Surrogate-model predictions for possibly hypothetical materials (not calculations)

Task: estimate the ML model of a learned potential result for amorphous Si13Ge11Te76.
Answer: specific mass 4.98 g/cm³

Q: What does an ML model of a learned potential give for Ge0.33Se0.26Sb0.22Te0.19 glass?
A: The specific mass is 5.26 g/cm³.

Q: What does an ML model of a learned potential give for S0.69Ge0.19Si0.07Te0.05 glass?
A: The specific mass is 2.35 g/cm³.

Task: estimate the ML model of a learned potential result for amorphous Sc72Al28 oxynitride with 24% N.
Answer: specific mass 3.69 g/cm³

Q: What does an ML model of a learned potential give for Al0.89Ge0.11Ox glass?
A: The specific mass is 3.11 g/cm³.

Task: estimate the ML model of a learned potential result for Al0.59Si0.34Ta0.07O1.74 glass.
Answer: specific mass 3.03 g/cm³

Q: What does an ML model of a learned potential give for Se-As-Te-Ga-Si glass (33 at.% As, 12 at.% Te, 9 at.% Ga and 8 at.% Si, balance Se)?
A: The specific mass is 4.35 g/cm³.

Q: What does an ML model of a learned potential give for Se0.37As0.24Ge0.2S0.19 glass?
A: The specific mass is 3.79 g/cm³.

Task: estimate the ML model of a learned potential result for amorphous Si64Al28Ti8 oxynitride with 27% N.
Answer: specific mass 2.68 g/cm³

Task: estimate the ML model of a learned potential result for amorphous Sb39Se61.
Answer: specific mass 5.19 g/cm³

Q: What does an ML model of a learned potential give for amorphous Ti42Ta32Si26 oxide?
A: The specific mass is 4.55 g/cm³.

Task: estimate the ML model of a learned potential result for amorphous As54Mg40Ti6 oxynitride with 28% N.
Answer: specific mass 3.81 g/cm³

Task: estimate the ML model of a learned potential result for amorphous Cu45La44Ti11 oxide.
Answer: specific mass 5.26 g/cm³

Task: estimate the ML model of a learned potential result for Si0.7Al0.2La0.1O1.85 glass.
Answer: specific mass 2.71 g/cm³

Task: estimate the ML model of a learned potential result for amorphous Ta57Si43 oxide.
Answer: specific mass 4.80 g/cm³

Task: estimate the ML model of a learned potential result for Se0.64As0.36 glass.
Answer: specific mass 4.23 g/cm³